| crystal | symmetry | functional | electron effective mass [m₀] |
|---|---|---|---|
| KBeBF4I2 | P2_1/m, #11 | ML-r²SCAN | 1.1 |